Approximate values: calculated results with some random noise added.

For the activation energy of diffusion for vacancy-assisted diffusion of substitutional vanadium on Ti sites in Ti (P63/mmc, hcp) (remark: The search reached its limit of time before it had tried every likely hop, so a lower path is likelier than usual), the approximate r2SCAN meta-GGA value is about 2.31 eV.
Approximate r2SCAN meta-GGA puts the activation energy of diffusion for vacancy-assisted diffusion of substitutional Nb on Au sites in Au (Fm-3m, fcc) at about 2.14 eV.
In approximate r2SCAN meta-GGA, the activation energy of diffusion associated with Zr migration by the vacancy mechanism in W (Im-3m, bcc, on W's site, paired with a vacancy of W) is about 5.0 eV.
System: vacancy-assisted diffusion of substitutional Ga on Co sites in Co (P63/mmc, hcp); functional: approximate r2SCAN meta-GGA; activation energy of diffusion: about 2.6 eV.
System: Pd migration by the vacancy mechanism in Nb (Im-3m, bcc, on Nb's site, paired with a vacancy of Nb); functional: approximate r2SCAN meta-GGA; activation energy of diffusion: 4.3 eV.
Within the approximate r2SCAN meta-GGA approximation, the activation energy of diffusion for vacancy-assisted diffusion of substitutional Sn on Ir sites in Ir (Fm-3m, fcc) takes the value 4.1 eV.
For the activation energy of diffusion of vacancy-assisted diffusion of substitutional Ti on Cu sites in Cu (Fm-3m, fcc), approximate r2SCAN meta-GGA yields 1.8 eV.
If you need the activation energy of diffusion for vacancy-assisted diffusion of substitutional Cu on Ti sites in Ti (P63/mmc, hcp), approximate r2SCAN meta-GGA gives 3.55 eV.
Applied to vacancy-assisted diffusion of substitutional Al on Pt sites in Pt (Fm-3m, fcc), approximate r2SCAN meta-GGA gives the activation energy of diffusion as about 1.52 eV.
The short answer is that the approximate r2SCAN meta-GGA activation energy of diffusion for vacancy-assisted diffusion of substitutional Mg on Co sites in Co (P63/mmc, hcp) is about 2.87 eV.
According to approximate r2SCAN meta-GGA, the activation energy of diffusion for vacancy-assisted diffusion of substitutional Zr on Pt sites in Pt (Fm-3m, fcc) equals 1.80 eV.
Applied to vacancy-assisted diffusion of substitutional Zr on Au sites in Au (Fm-3m, fcc), approximate r2SCAN meta-GGA gives the activation energy of diffusion as about 1.5 eV.
For the activation energy of diffusion of vacancy-assisted diffusion of substitutional Ag on Au sites in Au (Fm-3m, fcc), approximate r2SCAN meta-GGA yields 0.5 eV.
At the approximate r2SCAN meta-GGA level, the activation energy of diffusion for vacancy-assisted diffusion of substitutional vanadium on Ag sites in Ag (Fm-3m, fcc) is about 1.8 eV.
For a system consisting of vacancy-assisted diffusion of substitutional Mg on Ta sites in Ta (Im-3m, bcc), the approximate r2SCAN meta-GGA activation energy of diffusion is 3.7 eV.
Entry for vacancy-assisted diffusion of substitutional Zr on Ag sites in Ag (Fm-3m, fcc): approximate r2SCAN meta-GGA activation energy of diffusion = about 1.5 eV.
Here the activation energy of diffusion for vacancy-assisted diffusion of substitutional Si on Rh sites in Rh (Fm-3m, fcc) is given by approximate r2SCAN meta-GGA as 3.22 eV.
With approximate r2SCAN meta-GGA, the activation energy of diffusion for vacancy-assisted diffusion of substitutional Mg on Ru sites in Ru (P63/mmc, hcp) is 5.0 eV.
